Formula, Space group, Case, Theory, Remark, Result
Hf2Ta2Mn3(10-11), P6/mmm, -, ML-r²SCAN, -, work function 3.77 eV
KLiGeS3, Pm, -, ML-r2SCAN+rVV10, -, bulk modulus 25.0 GPa
SrEu2MgO5, Pnma, -, "ML-r2SCAN, quasi-harmonic to first order", -, mean linear thermal expansion at 300 K by r2SCAN 11.2 10⁻⁶/K
C13H10N2O2, P-1, -, ML-r²SCAN, -, mean electron effective mass 6.3 m_e
SrLi2Mg2Si3B(-111), P1, -, ML-r²SCAN, -, surface energy 0.84 J/m2
amorphous As80Ta12La8 oxynitride with 19% N, -, -, an ML model of a learned potential, -, density 4.71 g/cm³
Ca6N3H2I, P-3m1, -, ML-r²SCAN, -, hole mass 9.2 m_e
crystalline Hf3TiC4/amorphous ZrO2, -, -, ML-r²SCAN, a learned potential made the glass; this method failed a lab check, effective work function 4.57 eV
FeAsO3, C2/m, "neutral O monovacancy (V_O), O-rich", ML-r²SCAN, -, formation energy 3.32 eV
Ti (0001)–Y2Si2O7 (111) (thortveitite structure) interface, -, -, ML-r2SCAN+rVV10 with HSE06 band edges, -, electron barrier 1.65 eV
FeVTe4, C2/m, -, ML-r2SCAN+rVV10, -, plasma frequency 2.35 eV
NaClO4, I4_1/a, at 300 K, ML-r²SCAN, -, isotopically pure lattice thermal conductivity 1.45 W/(m K)